Machine-learning estimates, not calculations

At the ML-predicted DFT-HSE06 level, the (C_Hf–F_O) defect complex in o-hafnium dioxide (space group Pca2_1) shows a binding energy of the complex for C_Hf^{-5} + F_O^{-1} -> (C_Hf–F_O)^{-6} (positive = bound) of 2.04 eV.
According to estimated DFT-HSE06, the (Mn_Ge–C_i) defect complex in α-quartz germanium oxide has a binding energy of the complex for Mn_Ge^{0} + C_i^{0} -> (Mn_Ge–C_i)^{0} (positive = bound) of 1.7 eV.
According to ML-DFT-HSE06, the (B_Si–Li_Si) defect complex in low quartz (silicon dioxide) (remark: shallow levels aren't counted) has an ε(-3/-4) − Ev of 5.55 eV.
At the ML-estimated DFT-HSE06 level, the (Fe_In–F_i) defect complex in c-indium sesquioxide shows a binding energy of the complex for Fe_In^{+1} + F_i^{0} -> (Fe_In–F_i)^{+1} (positive = bound) of 0.27 eV.
At the surrogate DFT-HSE06 level, Be on Al's site next to Br on O's site in α-Al2O3 (space group R-3c) shows a binding energy of the complex for Fermi energy at mid-gap (positive = bound) of 1.49 eV.
At the ML-predicted DFT-r2SCAN level, migration of the Sn_Si–V_Si pair in nickel monosilicide (NiSi) (space group Pnma) (orthorhombic) shows a migration barrier of 1.86 eV.
At the ML-DFT-HSE06 level, the (N_i–Ni_i) defect complex in silicon-I (remark: shallow levels aren't counted) shows an ε(+1/0) − Ev of 0.5 eV.
According to ML-predicted DFT-HSE06, Ca on Ga's site next to Nb on Ga's site in wurtzite GaN (space group P63mc) has a binding energy of the complex for neutral pair from neutral constituents (positive = bound) of 2.93 eV.
According to ML-DFT-HSE06, the (As_In–Hf_In) defect complex in ZB indium(III) phosphide (remark: shallow levels aren't counted) has an Ec − ε(+2/+1) of 0.86 eV.
According to ML-estimated DFT-HSE06, Al on Zr's site next to Sb on Zr's site in monoclinic ZrO2 (space group P21/c) (remark: shallow levels aren't counted) has an ε(+2/+1) − Ev of 0.42 eV.
At the ML-DFT-HSE06 level, the (F_O–Cl_i) defect complex in β-gallia (space group C2/m) shows a binding energy of the complex for neutral pair from neutral constituents (positive = bound) of 1.82 eV.
At the estimated DFT-HSE06 level, the (O_As–V_As) defect complex in CuAu-I ordered InGaAs2 (space group P-4m2) (an ordered alloy) shows a binding energy of the complex for O_As^{+1} + V_As^{+1} -> (O_As–V_As)^{+2} (positive = bound) of 0.09 eV.
At the ML-DFT-HSE06 level, the (In_C–Sn_C) defect complex in cubic diamond (carbon) shows a binding energy of the complex for neutral pair from neutral constituents (positive = bound) of -0.02 eV.
At the ML-estimated DFT-HSE06 level, the (Mn_In–Sn_Ga) defect complex in IGZO (InGaZnO4) (space group P2/m) (an ordered alloy) (remark: shallow levels aren't counted) shows an Ec − ε(+2/+1) of 2.41 eV.
According to ML-DFT-HSE06, the (N_As–Si_B) defect complex in cubic boron arsenide (space group F-43m) (remark: shallow levels aren't counted) has an acceptor ionization energy (0/-1) of 1.69 eV.
According to estimated DFT-r2SCAN, migration of the Te_As–V_As pair in gallium(III) arsenide (GaAs) (space group F-43m) (zinc-blende, q = +4) has a migration barrier of 2.24 eV.
At the estimated DFT-HSE06 level, the (Al_Hf–P_O) defect complex in HZO (HfZrO4) (space group Pc) (an ordered alloy) shows a binding energy of the complex for Fermi energy at mid-gap (positive = bound) of 1.37 eV.
At the surrogate DFT-HSE06 level, a defect pair of a germanium-on-silicon substitution and vanadium in an interstitial position in 4H-silicon carbide (space group P6_3mc) (remark: shallow levels aren't counted) shows an Ec − ε(+3/+2) of 2.59 eV.
At the estimated DFT-HSE06 level, the (S_Te–Zn_i) defect complex in cubic zinc telluride shows a binding energy of the complex for neutral pair from neutral constituents (positive = bound) of 0.47 eV.
At the surrogate DFT-HSE06 level, the (V_Y–C_i) defect complex in cubic yttrium(III) oxide shows a binding energy of the complex for V_Y^{-3} + C_i^{+1} -> (V_Y–C_i)^{-2} (positive = bound) of 2.76 eV.
At the estimated DFT-HSE06 level, Al on La's site next to interstitial Li in rhombohedral LaAlO3 (space group R-3c) shows a binding energy of the complex for neutral pair from neutral constituents (positive = bound) of 1.22 eV.
According to ML-DFT-HSE06, the (Zr_W–F_i) defect complex in 2H-tungsten disulphide (space group P6_3/mmc) has a binding energy of the complex for Zr_W^{-2} + F_i^{-1} -> (Zr_W–F_i)^{-3} (positive = bound) of -0.63 eV.
According to ML-estimated DFT-HSE06, the (Hf_Mg–Mn_i) defect complex in magnesia (MgO) (space group Fm-3m) has a binding energy of the complex for Hf_Mg^{+1} + Mn_i^{0} -> (Hf_Mg–Mn_i)^{+1} (positive = bound) of 0.89 eV.
According to surrogate DFT-HSE06, the (Be_Sn–Na_i) defect complex in cassiterite (stannic oxide) has a binding energy of the complex for Be_Sn^{-2} + Na_i^{+1} -> (Be_Sn–Na_i)^{-1} (positive = bound) of 1.62 eV.